Students should remember that Sr11Ge10 (space group I4/mmm) has an ML-estimated c-axis length of 1.098 nm.